# Values estimated by a neural network (not first-principles results)

formula; method; remark; Vth change [V]
SiO2/HfO2 (amorphous, oxide dipole layer with Nb/V = 75/25); ML-r2SCAN meta-GGA; "a learned potential made the glass; this method failed a lab check; the HfO2 is largely crystalline"; -0.276
amorphous SiO2/HfO2 with an oxide layer of 50% Al and 50% Ti, at 3.6×10¹⁴ cations/cm²; ML-r2SCAN meta-GGA; "a learned potential made the glass; this method failed a lab check; the HfO2 is largely crystalline"; 0.081
SiO2/HfO2 (amorphous, oxide dipole layer with W/In = 75/25); ML-r2SCAN meta-GGA; "a learned potential made the glass; this method failed a lab check; the HfO2 is largely crystalline"; -0.209
SiO2/HfO2 (amorphous, oxide dipole layer with Mg/P = 75/25); ML-r2SCAN meta-GGA; "a learned potential made the glass; this method failed a lab check; the HfO2 is largely crystalline"; -0.314
SiO2/HfO2 (amorphous, oxide dipole layer with P/Al = 75/25); ML-r2SCAN meta-GGA; "a learned potential made the glass; this method failed a lab check; the HfO2 is largely crystalline"; -0.281
SiO2/HfO2 (amorphous, oxide dipole layer with Al/Yb = 50/50); ML-r2SCAN meta-GGA; "a learned potential made the glass; this method failed a lab check; the HfO2 is largely crystalline"; -0.084
SiO2/HfO2 (amorphous, oxide dipole layer with Tb/Sc = 50/50); ML-r2SCAN meta-GGA; "a learned potential made the glass; this method failed a lab check; the HfO2 is largely crystalline"; -0.286
SiO2/HfO2 (amorphous, oxide dipole layer with Ac/Sr = 75/25); ML-r2SCAN meta-GGA; "a learned potential made the glass; this method failed a lab check; the HfO2 is largely crystalline"; -0.756
amorphous SiO2/HfO2 with an oxide layer of Th, at 3.6×10¹⁴ cations/cm²; ML-r2SCAN meta-GGA; "a learned potential made the glass; this method failed a lab check; the HfO2 is largely crystalline"; -0.413
SiO2/HfO2 (amorphous, oxide dipole layer with Ho/Sc = 75/25); ML-r2SCAN meta-GGA; "a learned potential made the glass; this method failed a lab check; the HfO2 is largely crystalline"; -0.303
SiO2/HfO2 (amorphous, oxide dipole layer with Ho/W = 50/50); ML-r2SCAN meta-GGA; "a learned potential made the glass; this method failed a lab check; the HfO2 is largely crystalline"; -0.187
amorphous SiO2/HfO2 with an oxide layer of 75% Ho and 25% In; ML-r2SCAN meta-GGA; "a learned potential made the glass; this method failed a lab check; the HfO2 is largely crystalline"; -0.281
SiO2/HfO2 (amorphous, oxide dipole layer with Al/Bi = 75/25); ML-r2SCAN meta-GGA; "a learned potential made the glass; this method failed a lab check; the HfO2 is largely crystalline"; -0.133
SiO2/HfO2 (amorphous, oxide dipole layer with Th/B = 75/25); ML-r2SCAN meta-GGA; "a learned potential made the glass; this method failed a lab check; the HfO2 is largely crystalline"; -0.379
SiO2/HfO2 (amorphous, oxide dipole layer with Mo/Y = 75/25); ML-r2SCAN meta-GGA; "a learned potential made the glass; this method failed a lab check; the HfO2 is largely crystalline"; -0.256
amorphous SiO2/HfO2 with an oxide layer of 50% Ba and 50% Tl; ML-r2SCAN meta-GGA; "a learned potential made the glass; this method failed a lab check; the HfO2 is largely crystalline"; -1.284